Output of a DFT surrogate for known or invented materials:

PaThBa2Br4Cl4 [Pbcm, orthorhombic] / ML-r²SCAN+rVV10 / hole mass 5 m_e
CaAsF5 [P42/nmc, tetragonal] / ML-r²SCAN / hole mass 4 m_e
SnGeO2F4 [P-1] / ML-r²SCAN+rVV10 / hole mass 6 m_e
GaAgSe2 [Cc, monoclinic] / ML-r²SCAN+rVV10 / hole mass 0.6 m_e
U2SnO8 [P-3m1, trigonal] / ML-r²SCAN+rVV10 / hole mass 2.1 m_e
NbScNaRb5S7 [R-3m, rhombohedral] / ML-r²SCAN+rVV10 / hole mass 1.4 m_e
Be3TeO6 [P21/c, monoclinic] / ML-r²SCAN / hole mass 4 m_e
AgK2RbBr4 [C2/m, monoclinic] / ML-r²SCAN+rVV10 / hole mass 3 m_e
ScLa3Cs4S8 [P-4m2, tetragonal] / ML-r²SCAN+rVV10 / hole mass 1.6 m_e
InI3 [Ama2, orthorhombic] / ML-r²SCAN+rVV10 / hole mass 1.5 m_e
Zn2KRbAsP [P3m1, trigonal] / ML-r²SCAN+rVV10 / hole mass 0.4 m_e
Ga4GeAs2Se [I-42m] / ML-r²SCAN+rVV10 / hole mass 0.4 m_e
Au3BiInK3Se9 [P21/c, monoclinic] / ML-r²SCAN / hole mass 1.6 m_e
P4O6 [Fd-3m, cubic] / ML-r²SCAN+rVV10 / hole mass 3 m_e
ScCrBi2O6 [Pm, monoclinic] / ML-r²SCAN+U / hole mass 3.2 m_e
MoAc2O6 [I41/acd, tetragonal] / ML-r²SCAN / hole mass 2.5 m_e
Sb2TeSeS [R3m, rhombohedral] / ML-r²SCAN+rVV10 / hole mass 0.29 m_e
FeAlSe3 [Pna21, orthorhombic] / ML-HSE06 / hole mass 2.4 m_e
SrCdO2H2I2 [P3m1, trigonal] / ML-r²SCAN+rVV10 / hole mass 1.4 m_e
Ba4LiU2Ag3S12 [P31m] / ML-r²SCAN+rVV10 / hole mass 1.4 m_e
TlBa2F8 [P-1, triclinic] / ML-r²SCAN / hole mass 11 m_e
BaClF [P4/nmm] / ML-r²SCAN+rVV10 / hole mass 3.2 m_e
BeLiKH4 [R3, rhombohedral] / ML-r²SCAN / hole mass 2.8 m_e
C30H14CuBr8O4 [P-1, triclinic] / ML-r²SCAN+rVV10 / hole mass 10 m_e
Ta2SnMo2Se2O16 [C2/c] / ML-r²SCAN+rVV10 / hole mass 6 m_e
Ca2SrGeI2 [Fddd, orthorhombic] / ML-r²SCAN+rVV10, averaged at 300 K / mean hole mass 1.7 mₑ
NiMn5MgP2O15 [P43, tetragonal] / ML-r²SCAN+U / hole mass 5 m_e
MnNi30GeO32 [P4/mmm, tetragonal] / ML-r²SCAN+U / hole mass 5 m_e
Be4HgTe5 [I-4, tetragonal] / ML-r²SCAN+rVV10 / hole mass 0.5 m_e
C15H11NO3 [P-1, triclinic] / ML-r²SCAN+rVV10 / hole mass 8 m_e
BaTlZnTeP3O12 [P4/nmm] / ML-r²SCAN / hole mass 3.1 m_e
Lu3ScO4Br4 [I-4] / ML-r²SCAN+rVV10 / hole mass 1.7 m_e